Machine-learning estimates, not calculations

α-Al2O3, As_Al-Ge_Al complex by ML-predicted HSE06 → Fermi-level-dependent binding energy at the conduction band's bottom -0.63 eV
diamond cubic Si, complex of an Ag substitutional and the vanadium interstitial by ML-HSE06 → E_bind (Ag_Si^{-} + vanadium_i^{+} -> (Ag_Si-vanadium_i)^{0}, energy cost of separating the pair) 1.85 eV
4H-SiC in P63mc, nearest-neighbour pair of the K interstitial and Al occupying one Si site by ML-HSE06 → binding energy associated with Al_Si(-1) + K_i(+1) → Al_Si–K_i(0) 0.66 eV
zinc-blende GaP, one W atom in place of a host Ga atom immediately neighbouring the P vacancy by ML-predicted HSE06 → fixed-charge binding energy for W_Ga(+1) + v_P(-1) → W_Ga–v_P(0) 1.68 eV
sinoite (Si2N2O), Cl on N's site next to P on Si's site by ML-predicted HSE06 → binding energy (attraction positive) for Cl_N(0) + P_Si(+1) → Cl_N–P_Si(+1) 1.67 eV
zinc-blende ZnSe, Ti on interstitial sites in charge state 0 by estimated r2SCAN → diffusion barrier 1.14 eV
TiO2 in I41/amd, P(i) [-1], anatase by ML-r2SCAN → energy barrier for diffusion (excluding formation) 1.45 eV
β-Ga2O3 in C2/m, Sr_Ga substitution beside aluminum in place of one gallium atom by ML-predicted HSE06 (remark: shallow levels aren't counted) → position of the 0/-1 level above the VBM 0.95 eV
wurtzite GaN, one Na atom in place of a host Ga atom and C occupying one N site on neighbouring sites by ML-HSE06 (remark: shallow levels aren't counted) → (+3/+1) level measured from the valence band maximum 1.07 eV
molybdenite (MoS2) in P63/mmc, nearest-neighbour pair of interstitial Fe and Al substituting for Mo by estimated HSE06 → fixed-charge binding energy (q = -1) 2.22 eV
TaN in P-6m2, vacancy-mediated In diffusion, WC-type, on N's site, paired with a vacancy of N by ML-predicted r2SCAN → migration barrier 5.29 eV
bixbyite In2O3, Zn on In's site next to interstitial Be by ML-estimated HSE06 → pair binding energy at total charge +2 0.69 eV